# Approximate values from a learned model for real and hypothetical materials (not calculations)

ML-r2SCAN run on crystalline HfSc on amorphous HfO2 (remark: a learned potential made the glass) finished: work of separation W_sep without relaxation = 4.3 J/m2
ML-r2SCAN+rVV10 with HSE06 band edges run on film of IrSi(010) on Dy₂O₂Te(101) (remark: this method failed a lab check; 4f levels left out) finished: n-type Schottky barrier = 1.0 eV
ML-r2SCAN+rVV10 run on monoclinic AgSbCl₆ (C2) finished: effective hole mass = 2.7 m₀
ML-r2SCAN+rVV10 run on monoclinic CaY₅Te₁₁Pb₂Au (Pm) finished: E_form = -1.3 eV atom⁻¹